Estimated by a model fitted to DFT

Crystal; Space group; System; Method; Result
baddeleyite-type HfO2; -; B_Hf-Sr_Hf complex; ML-estimated HSE06; defect-pair binding energy for B_Hf(-1) + Sr_Hf(0) → B_Hf–Sr_Hf(-1) 2.15 eV
4H-SiC; P63mc; N on the C sublattice as a nearest neighbour of Ta at a site normally held by Si; ML-predicted HSE06; binding energy evaluated at mid-gap -0.12 eV